Approximate values from a learned model for known or invented materials:

Calculations on Ti2AlN on ZnO(10-10) with ML-r2SCAN with HSE06 band edges (remark: this method failed a lab check) yield an n-type SBH of -0.28 eV.
With ML-r2SCAN with HSE06 band edges, we obtain for a film of TaB on GaSb(110) (remark: this method failed a lab check) an n-type SBH of 0.26 eV.